Surrogate-model predictions for known or invented materials (not first-principles results)

Calculations on the Mg-Ni-Rh compound MgNi$_4$Rh [#216] with ML-DFT-r2SCAN yield an interband ε2 (0.5 eV) of 100. With ML-r2SCAN+rVV10, we obtain for BeLaRa$_2$Si$_3$As$_7$ [#72] an estimated least direct gap with spin-orbit coupling of 0.69 eV. Calculations on lead copper selenide (Pb$_3$CuSe$_2$) [#12] with ML-DFT-r2SCAN yield a states at the Fermi level of 0.197 per eV per atom. With ML-DFT-r2SCAN, we obtain for the (21-34) surface of La3AlO6 [R-3] an estimated gap at face of 2.99 eV. Calculations on glassy P$_{0.49}$Co$_{0.23}$La$_{0.15}$Fe$_{0.13}$ with ML-DFT-r2SCAN (remark: a learned potential made the glass) yield a mean coordination of 9.0. With ML-r2SCAN+rVV10 with HSE06 band edges, we obtain for cubic CdO(100) grown on rhombohedral Bi$_2$GeTe$_4$(0001) a conduction offset (film less substrate) of 0.12 eV. With ML-r2SCAN shifted to the HSE06 gap with spin–orbit coupling, we obtain for C5N5S3Cl [P21/c] a refractive index at 589 nm (along c) of 2.15. With ML-DFT-r2SCAN, we obtain for the In-Fe-Ga compound In$_4$Fe$_5$Ga [#123] a cohesive energy with spin-orbit coupling of 3.31 eV/atom.